These calculated values have been blurred a little, so none is exact

Si2N2O, Na interstitial carrying total charge +1, orthorhombic by approximate r2SCAN → migration barrier (along [0 0 1]) 0.28 eV